Task: estimate the ML-DFT (r2SCAN) result for Co3Fe10GaY [Fddd, no. 70].
Answer: interband ε2 (0.75 eV) 58

Task: estimate the ML-DFT (r2SCAN) result for Mg3Y4Ge2 [P2/m, no. 10].
Answer: interband ε2 (0.75 eV) 33

Task: estimate the ML-DFT (r2SCAN) result for TiSiB [C2/m].
Answer: interband ε2 (0.75 eV) 29

Task: estimate the ML-DFT (r2SCAN) result for Pd5Y4Sn [P4/mmm, no. 123].
Answer: interband ε2 (0.75 eV) 36

Q: What does ML-DFT (r2SCAN) give for Au2WLa8 [C2/m, no. 12]?
A: The interband ε2 (0.75 eV) is 64.

Q: What does ML-DFT (r2SCAN) give for BiPd5 [Cmmm, no. 65]?
A: The interband ε2 (0.75 eV) is 65.

Task: estimate the ML-DFT (r2SCAN) result for Sn3IrY [I4mm, no. 107].
Answer: interband ε2 (0.75 eV) 29

Task: estimate the ML-DFT (r2SCAN) result for CuRuHf2 [P4/mmm, no. 123].
Answer: interband ε2 (0.75 eV) 26

Q: What does ML-DFT (r2SCAN) give for Se2Ni3RuSi4 [P-4m2, no. 115]?
A: The interband ε2 (0.75 eV) is 22.

Q: What does ML-DFT (r2SCAN) give for Sr3In5 [Cmcm]?
A: The interband ε2 (0.75 eV) is 26.

Task: estimate the ML-DFT (r2SCAN) result for Al3Au5 [P4/mmm, no. 123].
Answer: interband ε2 (0.75 eV) 41

Q: What does ML-DFT (r2SCAN) give for La2Y6Al29Rh3 [R-3]?
A: The interband ε2 (0.75 eV) is 57.

Task: estimate the ML-DFT (r2SCAN) result for HfGaZn2 [Fm-3m].
Answer: interband ε2 (0.75 eV) 16

Q: What does ML-DFT (r2SCAN) give for PtGa4Cu3Ba2 [P-4m2, no. 115]?
A: The interband ε2 (0.75 eV) is 49.

Q: What does ML-DFT (r2SCAN) give for SrLa5P4 [F-43m]?
A: The interband ε2 (0.75 eV) is 20.

Task: estimate the ML-DFT (r2SCAN) result for Mn2Tm3Sm3 [I41/amd, no. 141].
Answer: interband ε2 (0.75 eV) 45